Estimates for ideal, clean interfaces

## tetragonal Ti₅Si₄ (101) on a trigonal CaIr₂P₂ (101̄0) substrate
ML-estimated r²SCAN+rVV10 results
remark: this method failed a lab check: work of separation
interfacial work of separation: 2.62 J/m²

## rhombohedral Pd₂₀Te₇ (112̄0) on a bcc Li (110) substrate
ML-estimated r²SCAN+rVV10 results
interfacial work of separation: 2.32 J/m²

## CuAu (101)/matlockite-type BiOCl (001) interface
ML-estimated r²SCAN+rVV10 results
remark: this method failed a lab check: a work of adhesion's change between two substrates
interfacial work of separation: 0.43 J/m²

## hexagonal NiSb (0001) on a hexagonal Tm (0001) substrate
ML-estimated r²SCAN+rVV10 results
interfacial work of separation: 3.81 J/m²

## cubic Pd₃Sn (100) on a hexagonal Zr₅Al₃C (101̄0) substrate
ML-estimated r²SCAN+rVV10 results
interfacial work of separation: 4.58 J/m²

## P63mc InN(0001)A on R-3m RbYS2(0001)
ML-estimated r²SCAN+rVV10 results
interfacial work of separation: 0.28 J/m²

## bcc Mo (110) on an orthorhombic NiGe (001) substrate
ML-estimated r²SCAN+rVV10 results
interfacial work of separation: 3.66 J/m²

## Pnma IrGe(001) on P63/mmc Co(0001)
ML-estimated r²SCAN+rVV10 results
interfacial work of separation: 3.26 J/m²